Fm-3m ScAs(100) on Pnma CaSnO3(100); ML-r2SCAN+rVV10 with HSE06 band edges (remark: this method failed a lab check); electron Schottky barrier 0.36 eV
TiIr3(100)/B6As(01-12) interface; ML-r2SCAN+rVV10 with HSE06 band edges (remark: this method failed a lab check); electron Schottky barrier 1.55 eV
Fm-3m Ag(111) on I4/mmm Ca4P2O(001); ML-r2SCAN+rVV10 with HSE06 band edges (remark: this method failed a lab check); electron Schottky barrier 0.57 eV
IrGe(001)/InGaO3(10-12) interface; ML-r2SCAN+rVV10 with HSE06 band edges (remark: this method failed a lab check); electron Schottky barrier -0.08 eV
NdTe(100)/InGaN2(010) [wurtzite (10-10)] interface; ML-r2SCAN+rVV10 with HSE06 band edges (remark: this method failed a lab check; 4f levels left out); electron Schottky barrier -0.04 eV
Cu3Al(001)/Pr3AsS3(11-20) [R3c] interface; ML-r2SCAN+rVV10 with HSE06 band edges (remark: this method failed a lab check; 4f levels left out); electron Schottky barrier 0.31 eV
AuSn4(010)/MoSe2(0001) interface; ML-r2SCAN+rVV10 with HSE06 band edges (remark: this method failed a lab check); electron Schottky barrier 0.50 eV
LiPd(10-11)/BiF3(010) interface; ML-r2SCAN+rVV10 with HSE06 band edges (remark: this method failed a lab check); electron Schottky barrier 1.21 eV
NbRu(101)/Mg2Sn(111) interface; ML-r2SCAN+rVV10 with HSE06 band edges (remark: this method failed a lab check); electron Schottky barrier -0.04 eV
ErAs(100)/Sr2TiO4(001) interface; ML-r2SCAN+rVV10 with HSE06 band edges (remark: this method failed a lab check; 4f levels left out); electron Schottky barrier 0.29 eV
I41md TaAs(001) on P-4m2 Si3Ge(110) [diamond structure (100)]; ML-r2SCAN+rVV10 with HSE06 band edges (remark: this method failed a lab check); electron Schottky barrier 0.44 eV
Ru(0001)/MgAl2Se4(0001) interface; ML-r2SCAN+rVV10 with HSE06 band edges (remark: this method failed a lab check); electron Schottky barrier 0.21 eV
TaSb2(001)/AlInN2(010) [wurtzite (10-10)] interface; ML-r2SCAN+rVV10 with HSE06 band edges (remark: this method failed a lab check); electron Schottky barrier 0.33 eV
TaAs(103)/NaBr(100) interface, fit 2; ML-r2SCAN+rVV10 with HSE06 band edges (remark: this method failed a lab check); electron Schottky barrier 2.80 eV
I4/mcm Mo5Si3(110) on I4/mmm RbAgO(100); ML-r2SCAN+rVV10 with HSE06 band edges (remark: this method failed a lab check); electron Schottky barrier 0.74 eV
Al(100)/ThOS(001) interface; ML-r2SCAN+rVV10 with HSE06 band edges (remark: this method failed a lab check); electron Schottky barrier -0.29 eV
1T'-MoTe2(001)/BPO4(100) interface; ML-r2SCAN+rVV10 with HSE06 band edges (remark: this method failed a lab check); electron Schottky barrier 2.04 eV
Zr3Al3C5(0001)/PbZrO3(001) interface; ML-r2SCAN+rVV10 with HSE06 band edges (remark: this method failed a lab check); electron Schottky barrier 0.09 eV
Y2C(10-14)/Mg2NF(001) interface; ML-r2SCAN+rVV10 with HSE06 band edges (remark: this method failed a lab check); electron Schottky barrier 0.91 eV
TiN(100)/ZnSiN2(100) interface; ML-r2SCAN+rVV10 with HSE06 band edges (remark: this method failed a lab check); electron Schottky barrier 2.25 eV
TaMoN(001)/BeS(110) interface; ML-r2SCAN+rVV10 with HSE06 band edges (remark: this method failed a lab check); electron Schottky barrier 1.22 eV
PrMg(110)/SnF3(100) interface; ML-r2SCAN+rVV10 with HSE06 band edges (remark: this method failed a lab check; 4f levels left out); electron Schottky barrier 0.49 eV
NiTe2(0001)/InGaO3(0001) interface; ML-r2SCAN+rVV10 with HSE06 band edges (remark: this method failed a lab check); electron Schottky barrier 0.13 eV
AlB2(0001)/SeO2(100) interface; ML-r2SCAN+rVV10 with HSE06 band edges (remark: this method failed a lab check); electron Schottky barrier 2.35 eV
P4/mmm NbIr(100) on 6H SiC(0001)B; ML-r2SCAN+rVV10 with HSE06 band edges (remark: this method failed a lab check); electron Schottky barrier 0.93 eV
Na(110)/PbF4(001) interface; ML-r2SCAN+rVV10 with HSE06 band edges (remark: this method failed a lab check); electron Schottky barrier -0.17 eV
CuMnAs(100)/SrCO3(100) interface; ML-r2SCAN+rVV10 with HSE06 band edges (remark: this method failed a lab check); electron Schottky barrier 2.49 eV
ZrRh3(100)/HfO2(011) [Pbca] interface; ML-r2SCAN+rVV10 with HSE06 band edges (remark: this method failed a lab check); electron Schottky barrier 2.03 eV
RuB2(100)/SrUO4(01-12) interface; ML-r2SCAN+rVV10 with HSE06 band edges (remark: this method failed a lab check); electron Schottky barrier 0.57 eV
TbHg(100)/cubic C(111) interface, fit 3; ML-r2SCAN+rVV10 with HSE06 band edges (remark: this method failed a lab check; 4f levels left out); electron Schottky barrier 4.18 eV
TmMg(100)/TiPtGe(110) interface; ML-r2SCAN+rVV10 with HSE06 band edges (remark: this method failed a lab check; 4f levels left out); electron Schottky barrier 0.92 eV
P63/mmc NiSb(10-10) on Fm-3m PbSe(100), fit 2; ML-r2SCAN+rVV10 with HSE06 band edges (remark: this method failed a lab check); electron Schottky barrier 0.15 eV